# Machine-learning estimates (not calculations)

We ran ML-r2SCAN with HSE06 band edges on the MnSi/AlN (10-10) metal-semiconductor junction (remark: this method failed a lab check) and found that its ΦBn is 2.51 eV.
When the PtSb/GaAs (001) metal-semiconductor junction is calculated with ML-r2SCAN with HSE06 band edges (remark: this method failed a lab check), the ΦBn is 0.76 eV.
We ran ML-r2SCAN with HSE06 band edges on Er3Si5 on GaN(10-10) (remark: this method failed a lab check; 4f levels left out) and found that its ΦBn is 0.66 eV.
We ran ML-r2SCAN with HSE06 band edges on the Rh3Se8/diamond (001) metal-semiconductor junction (remark: this method failed a lab check) and found that its ΦBn is 3.95 eV.